Crystal	Method	Remark	ΔE_form [eV atom⁻¹]
amorphous Si75B15Al10 oxynitride with 13% N	ML-r2SCAN+rVV10	a learned potential made the glass	-2.6
glassy ZrO₂-HfO₂ (molar ratio 82:18)	ML-r2SCAN+rVV10	a learned potential made the glass	-3.7
amorphous B46Al28Si26 oxide	ML-r2SCAN+rVV10	a learned potential made the glass	-2.8
amorphous In88Y8Zn4 oxide	ML-r2SCAN+rVV10	a learned potential made the glass	-1.9